Estimates, from a fitted model

For each compound: ML-estimated band gap [eV]; ML-estimated heat conductivity [W/(m K)]
Sr3P2Se8, 2.29, 0.96
Nd₀.₈ZnGa₁.₂TeSe₃, 1.79, 0.93
GdP2YO8, 7.72, 5.3
In0.8Ga0.2Te0.55Se0.35S0.1, 0.88, 0.75
Hf3Ba9Ge2Se19, 1.69, 0.52
NiSbS3, 1.01, 2.02
BaAl₂GeSe₆, 2.54, 0.69
In₀.₆₄Co₃Sn₁.₃₆S₂, 0.30, 2.39
CIn(MoO3)2, 1.66, 4.36
ZnW0.5Mo0.5O4, 3.44, 2.11
orthorhombic MgAlNO (Pmc2₁, orthorhombic), 5.33, 15.6
Pr₄GeO₈, 4.48, 1.78
CsAlCdSe₃, 2.88, 0.64
Eu₀.₉Ba₀.₁O, 1.22, 1.87
EuO₆Sr₂Ta, 3.60, 2.79
CdBi6S8Br4, 1.64, 0.61
Nb₆GePt₃S₂₀, 0.98, 7.7
EuScCuSe₃, 1.40, 1.28
NaAlSi2.98Ti0.02O8, 7.27, 2.31
K3Ga3Si7O20, 6.67, 3.07
CsBi(SeO₄)₂, 3.49, 1.01
LiHoGeO₄, 5.64, 4.30
Li0.95Na0.05NbO3, 3.84, 3.72
Sr₀.₉₂Eu₀.₀₈CuScSe₃, 1.71, 1.34
triclinic Sr₄HI₂KO₄ (P1, triclinic), 4.49, 1.49
Na₀.₉₂K₀.₀₈NH₂, 3.61, 3.15
Ba₀.₉Sr₀.₁TaNO₂, 1.93, 3.37
CdSe₀.₄₃S₀.₅₇, 2.00, 6.0
Mg0.9Zn0.1Sb (Pbca), 0.93, 1.94
Zn₀.₆Hg₀.₄Se, 1.00, 1.08
Mn2Tl2S7, 1.60, 1.23
Li0.1Ni0.9O, 3.82, 12.7